Estimates, from a fitted model

For each compound: ML-estimated fundamental gap [eV]; ML-estimated formation enthalpy [eV per atom]; ML-estimated static dielectric constant; ML-estimated average atomic volume [Å³]
Rb₁.₉₄Cs₀.₀₆AgVSe₄ | 1.43 -0.9 8.6 30.9
Fe₆WO₁₂ | 2.01 -1.8 26.2 10.66
MnZnSiTe₄ | 1.59 -0.41 11.9 29.7
Cs₀.₉₇K₀.₀₃CoCl₃ | 3.46 -1.6 6.2 27.2
In₂Na₀.₀₅Cu₀.₉₅S₃.₅ | 1.48 -0.67 13.5 21.8
Gd₀.₂La₁.₈Ta₂O₇Cl₂ | 4.29 -3.3 24.9 15.05
SmCaAsO | 1.84 -2.5 20.7 20.9
Al₃Li₃O₉Pr₂ (P2₁/c) | 5.86 -3.2 15.1 10.62